Estimated by a model fitted to DFT

{"formula": "wurtzite GaN", "case": "nearest-neighbour pair of Sb occupying one Ga site and S on the N sublattice", "xc": "surrogate HSE06", "remark": "shallow levels aren't counted", "transition level below conduction band (+3/+2) [eV]": 0.44}
{"formula": "HfZrO4", "sg": "Pc", "case": "Sc substituting for Hf as a nearest neighbour of one P atom in place of a host O atom, an ordered alloy", "xc": "estimated HSE06", "remark": "shallow levels aren't counted", "ε(0/-2) measured down from the conduction band edge [eV]": 2.64}
{"formula": "α-quartz SiO2", "case": "Ca-on-Si substitution directly beside Ca substituting for Si", "xc": "ML-HSE06", "remark": "shallow levels aren't counted", "-2/-3 level below the conduction band minimum [eV]": 3.01}
{"formula": "bulk hexagonal BN", "case": "La substituting for B as a nearest neighbour of P on the B sublattice", "xc": "surrogate HSE06", "remark": "shallow levels aren't counted", "ε(+1/0) measured down from the conduction band edge [eV]": 2.48}
{"formula": "monoclinic HfO2", "sg": "P21/c", "case": "zirconium replacing a hafnium atom beside silicon at an oxygen site", "xc": "estimated HSE06", "remark": "shallow levels aren't counted", "+2/0 transition level relative to the CBM (downward) [eV]": 2.78}